Values estimated by a neural network (not simulated directly).

Within ML-r²SCAN, Co2RhGa intermetallic in No. 225 is found to have a longitudinal sound speed of 5.45 km/s.
aluminum silver antimonide (Al2AgSb3) in No. 44 was studied in ML-r²SCAN, where its longitudinal sound speed equals 3.98 km/s.
Nb2Al4HAu in No. 123 was studied in ML-r²SCAN, where its longitudinal sound speed equals 6.02 km/s.
Ag2SnTe3 in Cc was studied in ML-r²SCAN, where its longitudinal sound speed equals 3.09 km/s.
Within ML-r²SCAN, Tb2IrPd6 intermetallic in No. 55 is found to have a longitudinal sound speed of 4.24 km/s.
strontium silver phosphide (SrAgP) in No. 194 was studied in ML-r²SCAN, where its longitudinal sound speed equals 4.62 km/s.
BaAu2Zn3 intermetallic in No. 63 was studied in ML-r²SCAN, where its longitudinal sound speed equals 3.25 km/s.
aluminum thorium sulfide (Al2ThS6) in No. 137 was studied in ML-r2SCAN+rVV10, where its longitudinal sound speed equals 4.60 km/s.
La2Y3Sc in C2/c was studied in ML-r²SCAN, where its longitudinal sound speed equals 3.55 km/s.
Within ML-r²SCAN, V2ZrAg intermetallic in No. 123 is found to have a longitudinal sound speed of 4.78 km/s.
barium yttrium copper oxide (BaYCu2O5) in No. 123 was studied in ML-r²SCAN, where its longitudinal sound speed equals 6.06 km/s.
Within ML-r²SCAN, gold neptunium sulfide (AuNpS2) in No. 14 is found to have a longitudinal sound speed of 3.40 km/s.
Within ML-r²SCAN, Y4Zn2Cr3Ru intermetallic in No. 115 is found to have a longitudinal sound speed of 4.52 km/s.
BaTa2GaGe in I4mm was studied in ML-r²SCAN, where its longitudinal sound speed equals 3.79 km/s.
Within ML-r²SCAN, sodium chromium titanium selenide (NaCr4TiSe8) in No. 56 is found to have a longitudinal sound speed of 4.09 km/s.
Within ML-r²SCAN, CaScAu2 intermetallic in No. 123 is found to have a longitudinal sound speed of 3.54 km/s.